A fitted model's guesses for materials that may not exist (not first-principles results):

With ML-r2SCAN, we obtain for Ni29In6S34 [Cmcm, no. 63] a resistivity times mean free path along best axis of 37.1 ×10⁻¹⁶ Ω m².
With ML-r2SCAN+U shifted to the HSE06 gap, we obtain for TiAc6Li6O17 [Immm, no. 71] a predicted onset above band gap of 0.424 eV.
Calculations on Sn7TiO16 [P-4, no. 81] with ML-HSE06 yield a volume of 11.8 Å³ per atom.
With ML-r2SCAN+rVV10, we obtain for Pt5RhBa12 [C2/m, no. 12] a cohesive energy of 4.11 eV/atom.
With ML-r2SCAN+rVV10, we obtain for InAl2Sb3 [P63mc] a formation energy with spin-orbit coupling of -0.19 eV/atom.
With ML-r2SCAN+U and HSE06, we obtain for GeFeP2O7 [P2_1, no. 4] a largest longitudinal g of 81 mV m/N.
With ML-r2SCAN, we obtain for In4Pd2Y5 [P2_1, no. 4] a lowest plasmon of 12.3 eV.
Calculations on HfCu2Pd [Pc, no. 7] with ML-r2SCAN yield a cohesive energy with spin-orbit coupling of 4.87 eV/atom.